Estimates, from a fitted model

compound | ML-estimated θ_D [K]
Ga$_4$Co$_3$ (Ia$\bar{3}$d, No. 230): 410
Sn$_2$Sb$_8$Te$_{14}$WS$_2$: 180
NbFe$_2$B$_2$: 660
SrAg$_2$O$_2$: 240
Si$_{1.54}$Mo$_5$P$_{1.46}$: 400
CrRu$_4$B: 450
Cr$_{1.95}$Fe$_{0.05}$GeC: 480
K$_{0.59}$Ba$_{0.41}$SbO$_3$: 490
ZrCuH$_6$C$_3$: 390
CaBi$_2$Pd$_2$: 150
V6LuSb6: 300
Sb$_4$Ge: 200
MgPt: 300
MnYbCu$_2$: 240
Sr$_2$NiIrO$_6$: 320
In$_3$S: 170
MgPIr: 300
Zn$_{0.05}$Be$_{0.95}$I$_2$: 150
Al$_2$Rh: 470
Sr$_5$Be$_2$Co$_2$P$_6$: 340
TlFe$_2$CoSiC: 340
Sr$_2$CuTe$_{0.05}$W$_{0.95}$O$_6$: 360
ZrTaSi: 370
Zr$_5$Ge$_{2.21}$Ru$_{0.79}$ (P6$_3$/mcm, No. 193): 310